Q: What does ML-r2SCAN+rVV10 with HSE06 band edges give for the BaTe (100)/MgB9N (01-15) interface?
A: The hole barrier from the film into the substrate is -0.35 eV.